Calculated results with some random noise added

{"compound": "SiO2", "system": "diffusing As interstitials carrying total charge +1, α-quartz, unpaired electrons: 2", "method": "approximate HSE06", "remark": "The lowest form's or the saddle's largest moves, in the smaller cell and then in HSE06, add up to over 0.8 Å, so HSE06's value is less sure", "activation energy for migration (along [0 0 1]) [eV]": 0.28}
{"compound": "GeO2", "system": "mobile interstitial Au in charge state +3, rutile", "method": "approximate r2SCAN", "kinetic barrier to long-range diffusion (along [0 0 1]) [eV]": 0.34}
{"compound": "rhombohedral LiTaO3", "system": "0 state of Pd_i", "method": "approximate r2SCAN", "remark": "In r2SCAN a form with the displaced host atom further from the guest, or the host further rearranged, lies up to 0.4 eV below the lowest compact form", "diffusion barrier (within the (0 0 1) plane) [eV]": 0.72}
{"compound": "InGaZnO4", "space_group": "P2/m", "system": "Br interstitial [-1], ordered crystalline", "method": "approximate r2SCAN", "remark": "r2SCAN's barrier changed by -0.40 eV from the smaller supercell to the larger, so it may not be converged in the cell's size; In r2SCAN another form that isn't compact lies up to 0.2 eV below the one that the barrier counts from", "diffusion barrier (along [0 1 0]) [eV]": 1.01}
{"compound": "BeO", "space_group": "P63mc", "system": "migration of interstitial cobalt, wurtzite, charge +1, unpaired electrons: 2", "method": "approximate r2SCAN", "rate-limiting migration barrier (within the (0 0 1) plane) [eV]": 0.95}
{"compound": "AlAs", "space_group": "F-43m", "system": "substitutional P on the As sublattice diffusing with a As vacancy carrying total charge -1, zinc-blende", "method": "approximate r2SCAN", "hopping barrier for long-range diffusion (in all three dimensions) [eV]": 2.46}
{"compound": "fcc Rh", "system": "Ge_Rh–V_Rh pair", "method": "approximate r2SCAN", "rate-limiting migration barrier (in all three dimensions) [eV]": 1.67}
{"compound": "BAs", "space_group": "F-43m", "system": "S migration by the vacancy mechanism, zinc-blende, on As's site, paired with a vacancy of As, charge 0", "method": "approximate r2SCAN", "remark": "In r2SCAN the search met a form with two or more host atoms on other elements' sites, 4.0 eV under the path's top; The program warned of excitonic_instability at the lowest form or on the highest hop, so an electronic state may not be the lowest; At the highest saddle the closed shell isn't the lowest electronic state", "energy barrier for diffusion (excluding formation) (in all three dimensions) [eV]": 6.32}
{"compound": "BN", "system": "Ni atom at an interstitial site carrying total charge +2, zinc-blende, unpaired electrons: 2", "method": "approximate HSE06", "diffusion barrier (in all three dimensions) [eV]": 0.94}
{"compound": "Si2N2O", "space_group": "Cmc21", "system": "vanadium migration by the interstitial mechanism, orthorhombic, charge +2, unpaired electrons: 3", "method": "approximate r2SCAN", "migration barrier Em in the [0 0 1] direction [eV]": 0.78}
{"compound": "GaAs", "space_group": "F-43m", "system": "Ti migration by the interstitial mechanism, zinc-blende, charge +2, unpaired electrons: 2", "method": "approximate r2SCAN", "migration barrier (in all three dimensions) [eV]": 1.35}
{"compound": "MgO", "space_group": "Fm-3m", "system": "B atom at an interstitial site with charge -1, rock-salt, unpaired electrons: 2", "method": "approximate r2SCAN", "migration barrier (in all three dimensions) [eV]": 3.41}
{"compound": "GaSb", "space_group": "F-43m", "system": "interstitial Hf atoms carrying total charge +1, zinc-blende, unpaired electrons: 3", "method": "approximate r2SCAN", "remark": "If the spin changes on the way, to 1 unpaired electrons, the barrier in r2SCAN could be as low as 1.19 eV", "energy barrier for diffusion (excluding formation) (in all three dimensions) [eV]": 1.61}
{"compound": "SnO2", "system": "P_i with charge +5, rutile", "method": "approximate HSE06", "remark": "r2SCAN's barrier changed by +0.60 eV from the smaller supercell to the larger, so it may not be converged in the cell's size", "rate-limiting migration barrier (along [0 0 1]) [eV]": 1.41}
{"compound": "Ga2O3", "space_group": "C2/m", "system": "Ca_Ga + V_Ga complex carrying total charge -4, β-phase", "method": "approximate r2SCAN", "remark": "The guest and the vacancy have formal charges of one sign, so they may repel, and be kept together only by the definition; In r2SCAN a form with the empty site further from the guest, or the host further rearranged, lies up to 0.5 eV below the lowest compact form; The r2SCAN search in 90 sites also met a path whose top is at only about 1.8 eV", "migration barrier (along [0 1 0]) [eV]": 2.6}
{"compound": "β-Si3N4", "system": "N-site P with an adjacent N vacancy [+1]", "method": "approximate r2SCAN", "remark": "At the highest saddle the closed shell isn't the lowest electronic state", "migration barrier (along [0 0 1]) [eV]": 4.84}
{"compound": "Al2O3", "space_group": "R-3c", "system": "Ru migration by the interstitial mechanism, corundum, charge +1, unpaired electrons: 1", "method": "approximate HSE06", "migration barrier (within the (0 0 1) plane) [eV]": 3}
{"compound": "Cu2O", "system": "diffusing Zr interstitials carrying total charge +2, cuprite", "method": "approximate r2SCAN", "remark": "r2SCAN's barrier changed by -0.39 eV from the smaller supercell to the larger, so it may not be converged in the cell's size; In r2SCAN another form that isn't compact lies up to 0.2 eV below the one that the barrier counts from; The lowest form's or the saddle's largest moves, in the smaller cell and then in HSE06, add up to over 0.8 Å, so HSE06's value is less sure; At the highest saddle the closed shell isn't the lowest electronic state", "activation energy for migration (in all three dimensions) [eV]": 0.33}
{"compound": "YOF", "space_group": "R-3m", "system": "migration of interstitial carbon, rhombohedral, charge +4", "method": "approximate HSE06", "remark": "In r2SCAN a form with the displaced host atom further from the guest, or the host further rearranged, lies up to 0.2 eV below the lowest compact form; In r2SCAN the search met a form with two or more host atoms on other elements' sites, 1.8 eV under the path's top", "migration barrier (within the (0 0 1) plane) [eV]": 1.52}
{"compound": "LaAlO3", "space_group": "R-3c", "system": "Cl migration by the interstitial mechanism, rhombohedral, charge -1", "method": "approximate HSE06", "remark": "The lowest form's or the saddle's largest moves, in the smaller cell and then in HSE06, add up to over 0.8 Å, so HSE06's value is less sure", "energy barrier for diffusion (excluding formation) (in all three dimensions) [eV]": 0.89}
{"compound": "La2O3", "space_group": "P-3m1", "system": "Br_int carrying total charge -1, hexagonal", "method": "approximate HSE06", "rate-limiting migration barrier (within the (0 0 1) plane) [eV]": 0.85}
{"compound": "ZrN", "space_group": "Fm-3m", "system": "In(Zr) diffusing via V(Zr), rock-salt", "method": "approximate r2SCAN", "migration energy (in all three dimensions) [eV]": 4.28}
{"compound": "CdTe", "system": "mobile interstitial O in charge state 0, zinc-blende", "method": "approximate r2SCAN", "rate-limiting migration barrier (in all three dimensions) [eV]": 1.54}